Approximate values: calculated results with some random noise added.

Note on Sb for Si in plane 1 (site 1, with 3 Ti and 3 Si as neighbours) at a contact of amorphous Ti0.50Si0.50 on Si, sample 11: ΔSBH for electrons with approximate HSE06 + SOC is 0.0 eV.
The ΔSBH for electrons obtained with approximate r2SCAN (VASP, relaxed, k points: 4) for C in a void of the film (site 2, with 1 Ti as neighbours) at a contact of amorphous Ti0.50Si0.50 on Si, sample 4 is 0.13 eV.
Method: approximate r²SCAN; property: metastable ε(0/+1) − Ev; structure: a vacancy of N next to interstitial H in β-Si3N4 (P63/m) (remark: the host may rearrange around v_N–H_i(0)); value: 0.0 eV.
Method: approximate r2SCAN with HSE06 band edges; property: ΦBp; structure: nickel arsenide deposited on 6H-SiC (000-1) (remark: this method failed its lab check); value: 1.87 eV.
Q: What is the approximate HSE06 + SOC conduction band lineup (InAs₀.₁₂₅P₀.₈₇₅ measured from InAs) for an indium arsenide/InAs₀.₁₂₅P₀.₈₇₅ heterostructure, pseudomorphic on InP(110)? A: about 0.5 eV.
The approximate r²SCAN prediction for the E_mig for 3D diffusion of N migration by the interstitial mechanism in Ti (P63/mmc, hcp) is about 2.1 eV.
The approximate r2SCAN+rVV10 functional places the interface separation energy for yttrium antimonide (100) on top of praseodymium oxyiodide (001) (remark: this method failed a lab check: work of separation) at 0.2 J m-2.
With approximate r2SCAN (VASP, relaxed, spin orbit: False), the ΔSBH for electrons for In substituting for Si in atomic layer 3 (site 3, coordinated by 1 Ni, 1 Ge and 3 Si) in sample 3 of an amorphous Ni₀.₅₀(Si,Ge)0.50 contact on Si₀.₅Ge₀.₅ is about 0.15 eV.
The approximate r2SCAN (Ansatz, on VASP's structure) value of the energy of segregation from the bulk for substitutional P on Si site 13 (6 Ti and 1 Si neighbors) in the film of the amorphous Ti₀.₅₀Si₀.₅₀/Si contact (sample 8) is about -1.41 eV.
For Ga in place of Al or In at the interface of In0.5Al0.5As on InP(001) (0.72×10¹⁴ per cm²), the dopant energy at the interface relative to that in bulk InP at the approximate r²SCAN level of theory is about -0.08 eV.
Q: What is the approximate r2SCAN with HSE06 band edges ΦBp for MgAg on Ge(110) (remark: this method failed its lab check)? A: -0.07 eV.
In the approximate r²SCAN description of the complex formed by N substituting for O and a missing O atom in baddeleyite (zirconium(IV) oxide), the metastable ε(+3/+4) − Ev is 1.3 eV.
For the interface separation energy of C2/m As2Te3(001) on P-3m1 SrZn2P2(0001), approximate r2SCAN+rVV10 yields 0.1 J m-2.
